Predictions of a model fitted to DFT for possibly hypothetical materials

1. amorphous Sb9Ge14As6Te71: ML-r²SCAN+rVV10 (remark: a learned potential made the glass) density ρ 5.57 g/cc
2. I4/mmm OsAl2(101) on F-43m CdTe(110): ML-r²SCAN+rVV10 with HSE06 band edges valence-band offset (OsAl$_{2}$ minus CdTe) 0.96 eV
3. CdPt$_{2}$Sb [Pbcm, no. 57], (102) facet: ML-r2SCAN meta-GGA surface energy σ 0.90 J m-2
4. MAX-phase Ti$_{2}$GaN (0001)/orthorhombic NaAlF$_{4}$ (010) junction: ML-r²SCAN+rVV10 (remark: this method failed a lab check) interfacial work of separation 0.29 J m-2
5. MgBaTe$_{2}$ [Pmm2, no. 25]: ML-r²SCAN and r²SCAN+rVV10 electronic contribution to the dielectric constant 5.94
6. C15 ZrW$_{2}$ (110) on a rhombohedral CsGeI$_{3}$ (11$\bar{2}$0) substrate, fit 2: ML-r²SCAN+rVV10 with HSE06 band edges (remark: this method failed a lab check) n-type SBH 0.88 eV
7. ReY on amorphous ZrO2 with 4.5 O/nm² between them: ML-r2SCAN meta-GGA (remark: a learned potential made the glass) unrelaxed work of separation 3.97 J m-2
8. hexagonal MoS$_{2}$ (0001)/rhombohedral RbTmS$_{2}$ (0001) interface: ML-r²SCAN+rVV10 with HSE06 band edges (remark: 4f levels left out) valence-band offset (MoS$_{2}$ minus RbTmS$_{2}$) -0.80 eV